Surrogate-model predictions

Migration of the Pd interstitial in polar orthorhombic HfO2 (singly positive) was studied in ML-predicted r²SCAN, where its migration barrier equals 1.73 eV.

Within ML-estimated r²SCAN, the Se–vacancy pair moving on the O sublattice in θ-Al2O3 (doubly positive) is found to have a migration barrier of 2.59 eV.

Cl on C's site next to In on Si's site in 3C-SiC (space group F-43m) was studied in estimated HSE06 (remark: shallow levels aren't counted), where its (+2/+1) level relative to the valence band maximum equals 1.8 eV.

As on Si's site next to interstitial Cu in α-quartz SiO2 (space group P3221) was studied in ML-estimated HSE06 (remark: shallow levels aren't counted), where its (+3/+2) level relative to the valence band maximum equals 0.39 eV.

Within ML-predicted HSE06, the Re–N complex (Re_Zn–N_O) in B4 ZnO is found to have an E_bind for n-type limit, E_F = E_c (isolated defects minus complex) of 1.17 eV.

O on N's site next to interstitial Ga in wurtzite GaN (space group P63mc) was studied in estimated HSE06, where its E_bind for neutral defects (isolated defects minus complex) equals 0.82 eV.

Ba on Zr's site next to S on O's site in monoclinic ZrO2 (space group P21/c) was studied in estimated HSE06 (remark: shallow levels aren't counted), where its (0/-2) level relative to the valence band maximum equals 2.55 eV.

The N–Mn complex (N_i–Mn_Hf) in monoclinic ordered Hf0.5Zr0.5O2 (space group No. 7) (alloy with ordered site occupancy) was studied in ML-estimated HSE06 (remark: shallow levels aren't counted), where its (+1/0) level relative to the valence band maximum equals 2.04 eV.

The N–Mn complex (N_O–Mn_Si) in zircon (ZrSiO4) was studied in ML-predicted HSE06, where its E_bind for Mn_Si^{×} + N_O′ ⇌ (Mn_Si-N_O)′ (isolated defects minus complex) equals 0.49 eV.

The Sb–Fe complex (Sb_Al–Fe_Al) in 2H-AlN was studied in ML-predicted HSE06, where its E_bind for Fe_Al′ + Sb_Al^{×} ⇌ (Fe_Al-Sb_Al)′ (isolated defects minus complex) equals 0.44 eV.

Within ML-predicted HSE06, the Mg–As complex (Mg_Ca–As_Ca) in alpha-CaF2 is found to have an E_bind for As_Ca′′′ + Mg_Ca^{×} ⇌ (As_Ca-Mg_Ca)′′′ (isolated defects minus complex) of 0.39 eV.

Cl on Si's site next to Pd on Si's site in diamond cubic Si (space group Fd-3m) was studied in ML-HSE06 (remark: shallow levels aren't counted), where its (0/-1) level relative to the valence band maximum equals 0.97 eV.

La on Ge's site next to Sn on Ge's site in rutile GeO2 (space group P42/mnm) was studied in surrogate HSE06 (remark: shallow levels aren't counted), where its (+1/0) level relative to the valence band maximum equals 0.49 eV.